{"formula": "AgCd2BS4", "sg": "I-42m", "xc": "ML-r²SCAN+rVV10 shifted to the HSE06 gap", "absorption threshold for vertical transitions at α = 1 μm⁻¹ [eV]": 2.74}
{"formula": "Na2BeTe2", "sg": "Ibam, #72", "xc": "ML-r²SCAN+rVV10 shifted to the HSE06 gap", "absorption threshold for vertical transitions at α = 1 μm⁻¹ [eV]": 3.47}
{"formula": "CuTi3(PO4)4", "sg": "Pm, #6", "xc": "ML-r²SCAN+U shifted to the HSE06 gap", "absorption threshold for vertical transitions at α = 1 μm⁻¹ [eV]": 1.70}
{"formula": "SrYInBr6", "sg": "P-31c", "xc": "ML-r²SCAN+rVV10 shifted to the HSE06 gap", "absorption threshold for vertical transitions at α = 1 μm⁻¹ [eV]": 4.10}
{"formula": "Tl3Y2PuTe6", "sg": "C2/m, #12", "xc": "ML-r²SCAN+rVV10 shifted to the HSE06 gap", "absorption threshold for vertical transitions at α = 1 μm⁻¹ [eV]": 1.94}
{"formula": "KLiScI5", "sg": "C2/c, #15", "xc": "ML-r²SCAN+rVV10 shifted to the HSE06 gap", "absorption threshold for vertical transitions at α = 1 μm⁻¹ [eV]": 3.22}
{"formula": "AgTaF6 (silver hexafluorotantalate)", "sg": "P4_2/mcm, #132", "xc": "ML-r²SCAN shifted to the HSE06 gap", "absorption threshold for vertical transitions at α = 1 μm⁻¹ [eV]": 5.81}
{"formula": "Li2CaSnSe4", "sg": "I-42m, #121", "xc": "ML-r²SCAN+rVV10 shifted to the HSE06 gap", "absorption threshold for vertical transitions at α = 1 μm⁻¹ [eV]": 3.07}
{"formula": "Cs6CaI8", "sg": "Fm-3m", "xc": "ML-r²SCAN shifted to the HSE06 gap + SOC", "absorption threshold for vertical transitions at α = 1 μm⁻¹ [eV]": 4.60}
{"formula": "Cs2RbPuI6", "sg": "Fm-3m", "xc": "ML-r²SCAN shifted to the HSE06 gap", "absorption threshold for vertical transitions at α = 1 μm⁻¹ [eV]": 3.87}
{"formula": "K3Ca3LaCl3F9", "sg": "C2, #5", "xc": "ML-r²SCAN shifted to the HSE06 gap", "absorption threshold for vertical transitions at α = 1 μm⁻¹ [eV]": 7.54}
{"formula": "Si(SO4)2", "sg": "R3", "xc": "ML-r²SCAN shifted to the HSE06 gap", "absorption threshold for vertical transitions at α = 1 μm⁻¹ [eV]": 8.58}